Properties predicted by machine learning for possibly hypothetical materials.

hexagonal La₄Ag₃Ga₅ (P6₃/mmc) was studied in ML-r2SCAN+rVV10, where its K_0 equals 71 GPa.

a Ta₂Zr₂O₉ gate dielectric on InAlAs₂ was studied in ML-r2SCAN with hybrid band edges (remark: a learned potential made the glass; this method failed a lab check), where its electron injection barrier equals 1.13 eV.

rhombohedral Li₈CeO₆ (R3̄) was studied in ML-DFT-HSE06, where its electronic contribution to the dielectric constant equals 3.21.

cubic CoIrCuAl (F4̄3m) was studied in ML-DFT-r2SCAN, where its enthalpy of formation equals -0.33 eV per atom.